Learned estimates of DFT results for known or invented materials (not simulated directly)

Q: What does ML-r²SCAN+U give for triclinic BCoLiO3 [P-1] (remark: without LO-TO splitting)?
A: The top optical phonon is 1341 cm-1.

Q: What does ML-HSE06 + spin-orbit coupling give for the In0.375Al0.4375Ga0.1875As–Cd0.9375Mg0.0625S0.9375Se0.0625 heterointerface (substrate: CdTe(001)) (remark: this method failed a lab check)?
A: The hole barrier from the first layer into the second is 1.0 eV.